- melt-quenched amorphous B21.1In18La5.8O30.3N24.8: ML-r2SCAN+rVV10 (remark: a learned potential made the glass) density 5.15 g/cm³
- amorphous cobalt-zirconium-iron-silicon (64 at.% Co, 10 at.% Zr, 10 at.% Fe and 16 at.% Si): ML-r2SCAN (remark: a learned potential made the glass) density 7.77 g/cm³
- melt-quenched amorphous La31.1Nb6.4O62.5: ML-r2SCAN+rVV10 (remark: a learned potential made the glass) density 6.04 g/cm³
- amorphous La42Sn10Te37In11: ML-r2SCAN+rVV10 (remark: a learned potential made the glass) density 6.25 g/cm³
- melt-quenched amorphous Si20.8Sc19.2O39N21: ML-r2SCAN+rVV10 (remark: a learned potential made the glass) density 3.23 g/cm³
- melt-quenched amorphous Hf18.4Si11.2Y4.4O65.9: ML-r2SCAN+rVV10 (remark: a learned potential made the glass) density 6.53 g/cm³
- melt-quenched amorphous K48.3Zr9.2O42.5: ML-r2SCAN+rVV10 (remark: a learned potential made the glass) density 3.37 g/cm³
- melt-quenched amorphous Zn28.6Ta12.2O59.2: ML-r2SCAN+rVV10 (remark: a learned potential made the glass) density 6.73 g/cm³
- amorphous In34Te54S12: ML-r2SCAN+rVV10 (remark: a learned potential made the glass) density 5.51 g/cm³
- amorphous Ir79Fe16Nb5 oxide: ML-r2SCAN+rVV10 (remark: a learned potential made the glass) density 8.04 g/cm³
- amorphous Si75P9La9Na7 oxide: ML-r2SCAN+rVV10 (remark: a learned potential made the glass) density 2.67 g/cm³
- amorphous cobalt-titanium-boron (64 at.% Co, 16 at.% Ti and 20 at.% B): ML-r2SCAN (remark: a learned potential made the glass) density 7.56 g/cm³